AuCu in contact with O-terminated diamond (110) by ML-r2SCAN -> interface energy E$_{int}$ 2.5 J/m2
PdSn in contact with β-Ga$_{2}$O$_{3}$ (100) by ML-r2SCAN -> interface energy E$_{int}$ 1.5 J/m2
ErSi in contact with ZnTe (110) by ML-r2SCAN -> interface energy E$_{int}$ -0.1 J/m2
Nb$_{3}$In in contact with 6H-SiC (0001) by ML-r2SCAN -> interface energy E$_{int}$ 1.3 J/m2
Sc$_{3}$Si$_{5}$ in contact with Ga$_{2}$AsP (001) by ML-r2SCAN -> interface energy E$_{int}$ 0.1 J/m2
Cr$_{3}$Ge in contact with F-terminated diamond (111) by ML-r2SCAN -> interface energy E$_{int}$ -3.3 J/m2
Nb3Os on Si(001) by ML-r2SCAN -> interface energy E$_{int}$ 0.4 J/m2
MgRh in contact with N-terminated diamond (100) by ML-r2SCAN -> interface energy E$_{int}$ 2.9 J/m2
NiB on Si(001), with segregated Sc by ML-r2SCAN -> interface energy E$_{int}$ 0.2 J/m2
V3Pt on AlGaN2(000-1) by ML-r2SCAN -> interface energy E$_{int}$ 0.9 J/m2
TiAl on AlN(10-10) by ML-r2SCAN -> interface energy E$_{int}$ 1.9 J/m2
Ni in contact with CdSe (000$\bar{1}$) by ML-r2SCAN -> interface energy E$_{int}$ 1.2 J/m2
Nb$_{3}$Sb in contact with Ga$_{2}$AsSb (110) by ML-r2SCAN -> interface energy E$_{int}$ 0.8 J/m2
VRh$_{3}$ in contact with N-terminated diamond (100) by ML-r2SCAN -> interface energy E$_{int}$ 3.4 J/m2
Mo$_{3}$Si in contact with AlGaSb$_{2}$ (001) by ML-r2SCAN -> interface energy E$_{int}$ 1.5 J/m2
Ti in contact with CdS (10$\bar{1}$0) by ML-r2SCAN -> interface energy E$_{int}$ -1.6 J/m2